ML-RPBE gives the (110) surface of PdBe (space group Pm-3m) an adsorption energy of atomic oxygen at the GGA-RPBE level of -0.93 eV. ML-r2SCAN with HSE06 band edges gives Cd on Se's site in CdMgSe2 (space group I-42d) (remark: further charges may be stable) an acceptor ionization energy (0/-1) of 2.71 eV. ML-r2SCAN+rVV10 gives the (110) surface of Ba2MgGa2Si2As6 (space group C2/m) an ionisation energy of 4.10 eV. ML-DFT-r2SCAN gives triclinic SiSn₂Ge₄Au₂ (space group P1) (remark: without LO-TO splitting) a highest-frequency Γ mode without LO–TO splitting of 350 cm-1.